formula  symmetry  case  method  remark  result
monoclinic SrLa$_{2}$O$_{4}$  P2$_{1}$/c, monoclinic  substitutional potassium on the strontium site  ML-r2SCAN with HSE06 band edges  further charges may be stable  acceptor ionization energy (-/0) 0.9 eV
cubic Cs$_{2}$SrMgF$_{6}$  I2$_{1}$3, cubic  at T = 300 K  ML-r2SCAN+U  -  lattice contribution to thermal conductivity in the isotopically pure limit 1.1 W/m-K
orthorhombic BiCuTeSe$_{3}$  P2$_{1}$2$_{1}$2$_{1}$, orthorhombic  -  ML-DFT-HSE06  -  estimated band gap 1.2 eV
monoclinic Sc$_{10}$C$_{9}$  C2/c, monoclinic  (201)-oriented surface  ML-DFT-r2SCAN  -  surface energy σ 1.5 J/m^2